1. GaNi<sub>2</sub>Ba<sub>2</sub> (space group #12), (11-1) face: ML-r2SCAN+rVV10 surface energy σ 0.55 J m⁻²
2. Co<sub>2</sub>SmN<sub>2</sub> (space group #62), (001) face: ML-RPBE oxygen adsorption energy calculated with the RPBE functional -0.66 eV
3. Fm-3m SrO(100) on Fd-3m Ge(111), fit 2: ML-r2SCAN+rVV10 with HSE06 band edges ΔE<sub>v</sub> (SrO relative to Ge) -2.97 eV
4. GaAl5As6 (space group P31m), (10-10) surface: ML-r2SCAN+rVV10 surface energy σ 0.91 J m⁻²
5. Ti<sub>2</sub>Ga/O-terminated diamond (100) Schottky contact: ML-r2SCAN with HSE06 band edges (remark: this method failed a lab check) φ<sub>Bn</sub> 2.85 eV
6. lead titanate/potassium niobate interface, strained to K<sub>0.5</sub>Ag<sub>0.5</sub>NbO<sub>3</sub> (001): an ML model of a dielectric-dependent hybrid + spin-orbit coupling (remark: this method failed a lab check) ΔE<sub>v</sub> (PbTiO<sub>3</sub> relative to KNbO<sub>3</sub>) 1.00 eV
7. NiZnNa<sub>2</sub>O<sub>4</sub> (space group #13): ML-r²SCAN hole effective mass 3.21 m_e
8. MgSTe (Te fraction 0.6875)/AlGaSb (Al fraction 0.3125) interface, strained to GaSb (001): ML-HSE06 + spin-orbit coupling (remark: this method failed a lab check) ΔE<sub>c</sub> (Al<sub>0.3125</sub>Ga<sub>0.6875</sub>Sb relative to MgS<sub>0.3125</sub>Te<sub>0.6875</sub>) -0.25 eV